In place of calculations or measurements, all entries below give a machine-learned model's estimate of what the named method would yield. Some random noise has been added.

What does ML-predicted DFT-HSE06 give for the binding energy (positive if they attract) (between neutral defects) of a pair made of Ta on the Si site and N on the Ge site in zinc-blende SiGe (ordered arrangement of the alloy atoms)? 2.7 eV.
Property: pair binding energy for neutral defects (energy released on pairing); system: an interstitial Cr atom paired with Te on a lattice site (Crᵢ–Te_Si) in diamond cubic Si (#227); ML-predicted DFT-HSE06 value: -0.19 eV.
As for a substitutional tin atom next to a ruthenium interstitial defect (Sn_Ge–Ru_i) in germanium, the binding energy (energy released on pairing) for neutral pair from neutral constituents with ML-predicted DFT-HSE06 comes out at 0.3 eV.
As for C on Ge's site next to interstitial Fe in diamond-cubic Ge (Fd-3m), the binding energy (> 0 is attractive) for neutral defects with ML-predicted DFT-HSE06 comes out at 1.24 eV.
With the ML-predicted DFT-HSE06 functional, the binding energy of the complex (positive means attraction) for neutral defects for the Ru_i–Ca_Si complex in zinc-blende SiGe (ordered alloy phase) works out to 2.3 eV.
This section concerns a complex of a substitutional cadmium atom and a silver interstitial in diamond cubic Si (Fd-3m, #227), whose association energy (neutral pair from neutral constituents, > 0 is attractive) in ML-predicted DFT-HSE06 is 1.74 eV.
This section concerns a dopant-vacancy complex of composition NIn2V in diamond cubic silicon (remark: all defects neutral), whose total binding energy in ML-predicted DFT-HSE06 is 5.7 eV.
As for O on Si's site next to Sb on Si's site in zinc-blende SiGe (F-43m, an ordered alloy), the binding energy (positive if they attract) (between neutral defects) with ML-predicted DFT-HSE06 comes out at 0.7 eV.
Within ML-predicted DFT-HSE06, the Eb (> 0 is attractive) for neutral pair from neutral constituents for the Re_Ge–In_Ge pair in zinc-blende Si0.5Ge0.5 (chemically ordered alloy) comes to 0.6 eV.
The short answer is that the ML-predicted DFT-HSE06 E_bind for neutral pair from neutral constituents (energy released on pairing) for a hydrogen-on-germanium substitution adjacent to an oxygen-on-silicon substitution (HGe–OSi) in zinc-blende Si0.5Ge0.5 (alloy in an ordered configuration) is 2.32 eV.
Evaluating the total complex binding energy (summed formation energies of the neutral constituents minus that of the neutral cluster) for the vacancy-dopant cluster Sn3BiV in diamond cubic Si with ML-predicted DFT-HSE06 gives about 4.0 eV.
